Values estimated by a neural network for possibly hypothetical materials

At the ML-r2SCAN, quasi-harmonic to first order level, LaYO3 (P21/m) shows an average linear CTE at room temperature (r2SCAN) of 6.0 ×10⁻⁶ K⁻¹.
According to ML-r2SCAN, YFe6Ga6 (Immm) (remark: without LO-TO splitting) has a highest-frequency Γ mode without LO–TO splitting of 290 1/cm.
At the ML-r2SCAN level, the neutral O vacancy in Sc3V16Bi2O18 (P-6m2) (O-rich conditions) shows an E_form of 5.19 eV.
At the ML-HSE06 level, SrB2O4 (strontium metaborate) (P1) shows a static dielectric constant κ of 7.2.
According to ML-r2SCAN with HSE06 band edges, a Li atom occupying a Sr lattice site in SrGa2Ge2O8 (P2_1/c) (remark: further charges may be stable) has a (0/−) acceptor level above the valence band of 1.66 eV.
At the ML-r2SCAN level, Tl3GaAs4 (P-43m) shows an elastic shear modulus of 25.3 GPa.
According to ML-r2SCAN, Cu3Os on amorphous HfO2 with 4.5 O/nm² between them (remark: a learned potential made the glass; this method failed a lab check) has a WF_eff of 4.98 eV.
At the ML-r2SCAN+rVV10 with HSE06 band edges level, a film of Ir (001) on Si2N2O (110) shows a barrier height ΦBn of 4.44 eV.
At the ML-r2SCAN+U level, GeNbO4 (Pc) (remark: without LO-TO splitting) shows a highest-frequency Γ mode without LO–TO splitting of 877 1/cm.
According to ML-r2SCAN, a Sr2CuGe2O7(101) slab (P-42_1m) has an E_vac − E_VBM of 5.24 eV.
According to ML-r2SCAN+rVV10, 2L-RhSCl (remark: this method failed a lab check) has a W_sep of 0.276 J m⁻².
At the ML-r2SCAN+rVV10 with HSE06 band edges level, InSe (0001) [P-6m2] covered by Lu2WO6 (001) shows an Ev(Lu2WO6) - Ev(InSe) of -2.00 eV.
According to ML-r2SCAN+rVV10, CN3SO2F3 (P2_1/c) has an elastic shear modulus of 5.5 GPa.
At the ML-r2SCAN level, LiMgAs (Pnma) shows a bulk modulus B0 of 49.5 GPa.
At the ML-r2SCAN level, InAl8 (I4/mmm) shows a ħω_p of 9.73 eV.
According to ML-r2SCAN, S dissolved in Co (hcp) at 600 K has a free energy of solute segregation to grain boundaries of -0.95 eV.